SiMgSrO$_{x}$ glass (Si:Mg:Sr = 69:23:8) by ML-HSE06 (remark: a learned potential made the glass) => predicted gap with tail states 5.51 eV
NaAlTeS [Pna2$_{1}$, #33] by ML-HSE06 => predicted band gap 3.69 eV
NaHg$_{2}$InTe$_{4}$ (001) [I$\bar{4}$2m, #121] by ML-r2SCAN+rVV10 => ionization energy 5.53 eV
Y$_{2}$TiAlN [P4/mmm, #123] by ML-r²SCAN => bulk modulus 105 GPa
InGaAs (In content 25%)/Al$_{0.125}$Ga$_{0.875}$As$_{0.5625}$Sb$_{0.4375}$ interface, pseudomorphic on In$_{0.25}$Ga$_{0.75}$Sb(110) by ML-HSE06 with spin–orbit coupling (remark: this method failed a lab check) => electron barrier from the first layer into the second 0.46 eV
KCdP$_{3}$O$_{9}$ [C2/c, #15], substitutional Li impurity at the Cd site, in the growth that favours it most by ML-r2SCAN with HSE06 band edges (remark: further charges may be stable) => formation energy with Fermi level in mid gap -0.08 eV
GaAs (110) (F$\bar{4}$3m)/Na$_{3}$OCl (100) (Pm$\bar{3}$m) heterojunction by ML-r2SCAN+rVV10 with HSE06 band edges => valence offset (film less substrate) 1.78 eV
TaZn$_{3}$Ge$_{2}$ [C2/m, #12] by ML-r2SCAN, quasi-harmonic to first order => mean linear thermal expansion at 300 K by r2SCAN 13.7 10⁻⁶/K